Machine-learning estimates, not calculations

## P6/mmm ThNi2(0001) on P6/mmm YSi2(11-20)
ML-predicted r²SCAN+rVV10 results
ideal work of separation: 3.79 J/m^2

## Tb(0001) (P6₃/mmc)/Ta₂AlC(0001) (P6₃/mmc) interface
ML-predicted r²SCAN+rVV10 results
ideal work of separation: 3.59 J/m^2

## Pd(111) on GeO2(0001) (quartz structure)
ML-predicted r²SCAN+rVV10 results
remark: this method failed a lab check: a work of adhesion's change between two substrates
ideal work of separation: 0.59 J/m^2

## Co₂FeGa(100) (Fm-3m)/RbSmSe₂(10-14) (R-3m) interface
ML-predicted r²SCAN+rVV10 results
remark: this method failed a lab check: work of separation
ideal work of separation: 1.37 J/m^2